Machine-learned estimates follow: all values approximate what the named method would give, and none is a calculation or measurement. Some random noise has been added.

Turning to the defect in silicon made by adding one Na atom in an interstitial position to a monovacancy with one S substituted in its first shell, the ML-predicted HSE06 attachment energy (one extra neutral interstitial joining a neutral cluster, positive if bound) amounts to about 2.80 eV.
For an extra Nb atom between lattice sites trapped by a vacant site bordered by one Bi in substitutional positions in silicon, the interstitial binding energy (relative to the existing neutral cluster and a distant neutral interstitial, positive if bound) at the ML-predicted HSE06 level of theory is 2.54 eV.
The interstitial trapping energy that ML-predicted HSE06 assigns to the C interstitial trapped by the vacancy-dopant cluster Be3V in germanium (remark: all defects neutral) is about 4.04 eV.
Result for a defect pair in SiGe (F-43m) with the Cu_Ge substitutional defect next to the Ni interstitial, ML-predicted HSE06 level, pair binding energy (neutral charge states, negative if unbound): 1.3 eV.
The ML-predicted HSE06 value of the binding energy (energy released when two neutral defects form a neutral pair) for an interstitial Zn atom with substitutional Co on the Ge site as its nearest neighbour in SiGe is about 2.1 eV.
If ML-predicted HSE06 is used for the complex formed when the O interstitial joins the vacancy-centred In4V cluster in germanium (remark: all defects neutral), the resulting stepwise interstitial binding energy is 3.0 eV.
Applied to one H atom in place of a host Ge atom paired with a substitutional W atom at nearest-neighbour distance in Ge, ML-predicted HSE06 gives the binding energy (separated minus paired, all defects neutral) as 2.3 eV.
When the nearest-neighbour configuration of a single Ga atom replacing Si and Ni on a host lattice site in silicon (remark: all defects neutral) is treated with ML-predicted HSE06, the defect-defect binding energy is 0.35 eV.
The entry for germanium containing the Ta_i defect attached to a monovacancy with four Zn substituted in its first shell records the ML-predicted HSE06 interstitial binding energy (relative to the existing neutral cluster and a distant neutral interstitial, positive if bound) as about 2.69 eV.
The ML-predicted HSE06 value of the sequential binding energy (energy with which the preformed neutral cluster holds one further neutral interstitial) for an extra F atom between lattice sites added to a cluster of one Ga substituted next to a vacancy in silicon is 3.01 eV.
We report the ML-predicted HSE06 pair dissociation energy (energy needed to split the neutral pair into isolated neutral defects) for an interstitial Au atom directly beside the Al_i defect in SiGe as about 1.2 eV.
Based on ML-predicted HSE06, the total complex binding energy (summed formation energies of the neutral constituents minus that of the neutral cluster) for a vacancy with one Sb and three Mg on neighbouring lattice sites in Si (Fd-3m) is estimated at 6.4 eV.
The entry for the Si2N2V cluster in germanium records the ML-predicted HSE06 total complex binding energy (summed formation energies of the neutral constituents minus that of the neutral cluster) as 2.9 eV.
Using ML-predicted HSE06, we find that the defect-pair binding energy (all species neutral, positive for attraction) for Na on a host lattice site adjacent to Mo occupying one Si site in silicon is about 1.8 eV.
